Values estimated by a neural network for known or invented materials (not calculations).

formula & space group & case & functional & remark & result \\
\hline
triclinic Pb$_3$TcO$_6$(101) slab & P-1, no. 2 & - & ML-DFT (r2SCAN) & - & valence band maximum below the vacuum level 4.22 eV \\
rhombohedral Ga$_2$O$_3$(01-12)/spinel ZnAl$_2$S$_4$(110) interface, fit 2 & - & - & ML-r2SCAN+rVV10 with HSE06 band edges & - & ΔE$_v$ (Ga$_2$O$_3$ relative to ZnAl$_2$S$_4$) -1.86 eV \\
Ir(Li) alloy at 550 K & - & - & ML-DFT (r2SCAN) & - & free energy of grain boundary segregation -0.38 eV \\
monoclinic KLiCrO$_4$(021) slab & Cc, no. 9 & - & an ML model of the study of adsorption in HSE06 (starting from r2SCAN's structures) & - & energy of adsorption of NH$_3$ from the Heyd–Scuseria–Ernzerhof (HSE06) functional -0.88 eV \\
LaZn$_5$/3C-SiC(001) interface & - & - & ML-r2SCAN with HSE06 band edges & this method failed a lab check & n-type Schottky barrier height 0.46 eV \\
amorphous La$_{0.48}$Al$_{0.39}$Ti$_{0.07}$Si$_{0.06}$O$_x$ & - & - & an ML model of a learned potential & - & dens. 4.76 g/cm³ \\
amorphous Y$_{0.7}$Al$_{0.23}$Ti$_{0.07}$O$_x$ & - & - & ML-r2SCAN with HSE06's shift & a learned potential made the glass; this method failed a lab check & predicted band gap energy by the Tauc method 4.71 eV \\
amorphous Se$_{0.56}$Sb$_{0.18}$La$_{0.15}$In$_{0.11}$ & - & - & ML-r2SCAN+rVV10 & a learned potential made the glass & formation energy E$_f$ -0.83 eV per atom \\
LaYO$_3$/BaSn$_{0.25}$Hf$_{0.75}$O$_3$ heterojunction, (001) orientation, at the in-plane lattice constant of BiIn$_{0.5}$Y$_{0.5}$O$_3$ & - & - & an ML model of a dielectric-dependent hybrid + spin-orbit coupling & this method failed a lab check & ΔE$_v$ (LaYO$_3$ relative to BaHf$_{0.75}$Sn$_{0.25}$O$_3$) 0.38 eV \\
orthorhombic Cs$_2$Ga$_2$As$_2$O$_7$ & Imm2, no. 44 & - & ML-DFT (r2SCAN) & - & ε$_∞$ 2.94 \\
monolayer SnSe on Au(111) & - & - & ML-r2SCAN+rVV10 & - & unrelaxed W$_{sep}$ 0.89 J/m2 \\
cubic LaSb(100)/cubic Ir(111) stack & - & - & ML-r2SCAN+rVV10 & this method failed a lab check & separation work 2.63 J/m2 \\
tetragonal Zn$_2$SnTe$_4$ & I-42m, no. 121 & V$_{Te}^{0}$ defect, Te-rich chemical potentials & ML-r2SCAN+rVV10 & - & formation enthalpy 1.60 eV \\
tetragonal Al$_2$ZrRh & P4/mmm, no. 123 & - & ML-DFT (r2SCAN) & - & bare plasma frequency ω$_{pl}$ 4.76 eV \\
orthorhombic Ca$_5$W$_2$C$_7$(110) slab & Cmmm, no. 65 & - & ML-r2SCAN+rVV10 & - & surface energy γ 1.22 J/m2 \\
amorphous Al$_{0.6}$Sr$_{0.25}$Si$_{0.11}$Ta$_{0.04}$O$_x$ & - & - & ML-DFT (r2SCAN) & a learned potential made the glass & energy of formation -3.17 eV per atom \\